Learned estimates of DFT results for known or invented materials:

Crystal  Space group  Case  Functional  Remark  Result
Al$_{2}$Mn$_{3}$F (11$\bar{2}$0)  P$\bar{3}$m1  -  ML-RPBE  -  RPBE adsorption energy of O -1.20 eV
Ag$_{2}$Na$_{3}$KAs$_{2}$ (1 0 1)  Pm  -  ML-r²SCAN  -  valence band maximum below the vacuum level 2.80 eV
non-crystalline Se-Ge-S (32 at.% Ge and 4 at.% S, balance Se)  -  -  ML-r2SCAN+D3  a learned potential made the glass  estimated band gap excluding tail states 1.69 eV
Pb9Ru7Al2  Cmmm  -  ML-r²SCAN  -  shear modulus G 30.8 GPa
amorphous SiO$_{2}$/HfO$_{2}$ with a mixed-oxide dipole layer (75% B, 25% Te)  -  -  ML-r²SCAN  a learned potential made the glass; this method failed a lab check; the HfO2 is largely crystalline  V$_{th}$ shift -0.567 V
NaAlS2  P3m1  -  ML-HSE06 with spin-orbit coupling  -  estimated electronic band gap 3.37 eV
DyTlO$_{2}$  R$\bar{3}$m  $\mathrm{Ni_{i}}$  an ML model of the study of a defect (r2SCAN+rVV10, against HSE06's band edges)  further charges may be stable  ΔE$_{f}$ of the defect at midgap under optimal growth conditions for its formation 2.51 eV
CsRu(SO4)2  C2/m  Ru vacancy, in the growth that favours it most  ML-r2SCAN with HSE06 band edges  further charges may be stable  defect formation energy at mid-gap 1.69 eV
SnHgBaS$_{4}$  Fdd2  $\mathrm{Cr_{Sn}}$  ML-r2SCAN+rVV10 with HSE06 band edges  further charges may be stable  (+/0) thermodynamic transition level above the valence band edge 0.91 eV
PdLaZnYO$_{6}$  P2$_{1}$  temperature: 300  ML-r²SCAN  -  isotope-pure κ$_{ph}$ at room temperature, averaged over directions (BTE, r2SCAN) 3.7 W m-1 K-1
non-crystalline germanium aluminum oxide (Ge$_{0.94}$Al$_{0.06}$O$_{1.97}$)  -  -  ML-r2SCAN+rVV10  a learned potential made the glass  energy of formation -1.78 eV/atom
AuAg$_{3}$TeSe (1 0 0)  P2$_{1}$  -  ML-r2SCAN+rVV10  -  surface energy γ 0.44 J m-2
TaMgRu2  I4/mmm  -  ML-PBEsol  -  bulk modulus 206 GPa
alpha-elemental chromium  -  isolated Ca impurity  ML-r²SCAN  -  dissolution energy from the elemental solute 3.74 eV
Mo$_{2}$Nb$_{3}$C  C2/m  Nb diffusion via vacancies, path: the easiest  ML-r2SCAN on a learned potential's paths  -  diffusion energy barrier 1.73 eV
BiLaO$_{2}$S  P2$_{1}$/m  at 300 K  ML-r²SCAN  -  κ$_{lat}$ without phonon-isotope scattering 3.5 W m-1 K-1
VNbGeC  P6$_{3}$mc  -  ML-r²SCAN  -  estimated electronic band gap 0.00 eV
Ag2NpS4  Imma  -  ML-r²SCAN  without LO-TO splitting  maximum zone-center phonon frequency (no LO-TO splitting) 361 cm-1
FrAtCl$_{4}$ (1 1 $\bar{1}$)  C2/c  from the bulk band edges  ML-r2SCAN+rVV10  -  valence band maximum below the vacuum level 6.58 eV
non-crystalline Se-Te-Ge-Ga (30 at.% Te, 25 at.% Ge and 13 at.% Ga, balance Se)  -  -  ML-r2SCAN+rVV10  a learned potential made the glass  density 4.99 g/cm³
Cu2V2O7  C2/m  (20-1) surface, from the bulk band edges  ML-r2SCAN+U  -  valence band maximum below the vacuum level 7.79 eV
a-Al$_{2}$Ti$_{2}$O$_{7}$/4H-SiC heterojunction  -  -  ML-r2SCAN with hybrid band edges  a learned potential made the glass; this method failed a lab check  conduction band offset (Al$_{2}$Ti$_{2}$O$_{7}$ relative to 4H-SiC) -0.03 eV
BeMgSi$_{2}$Sb$_{4}$  I$\bar{4}$  $\mathrm{Sn_{Sb}}$, in the growth that favours it most  ML-r2SCAN with HSE06 band edges  further charges may be stable  defect formation energy at mid-gap 0.79 eV
CoB$_{2}$H$_{8}$  P$\bar{4}$n2  -  ML-HSE06  -  clamped-ion dielectric permittivity ε(∞) 2.91
Cd$_{2}$V$_{2}$Sr$_{3}$C$_{3}$O$_{16}$  C2/m  -  ML-HSE06  -  clamped-ion dielectric permittivity ε(∞) 3.16
a-Mo-Zr-B (20 at.% Zr and 12 at.% B, balance Mo)  -  -  ML-r²SCAN  a learned potential made the glass  density 8.66 g/cm³
MgCa3La2Sb2O12  R3m  (10-14) surface  ML-r²SCAN  -  surface energy γ 1.34 J m-2
cubic TiW(100) [bcc (100)] deposited on cubic GaSb(110)  -  -  ML-r2SCAN+rVV10 with HSE06 band edges  this method failed a lab check  barrier height Φ$_{Bn}$ 0.51 eV
cubic Ag(100) deposited on cubic Ag$_{2}$O(100)  -  -  ML-r2SCAN+rVV10 with HSE06 band edges  this method failed a lab check  barrier height Φ$_{Bn}$ 0.14 eV
Fe$_{7}$Zr  Pmm2  -  ML-r²SCAN  -  plasma frequency 3.76 eV
GaAs/In$_{0.5}$Al$_{0.3125}$Ga$_{0.1875}$P heterojunction, pseudomorphic on In$_{0.4375}$Al$_{0.5625}$P(001)  -  -  ML-HSE06+SOC  this method failed a lab check  VBO (GaAs − In$_{0.5}$Al$_{0.3125}$Ga$_{0.1875}$P) 0.66 eV
AlAg$_{2}$Sr$_{2}$ (0 1 0)  C2/m  -  ML-r²SCAN  -  workfunction 3.01 eV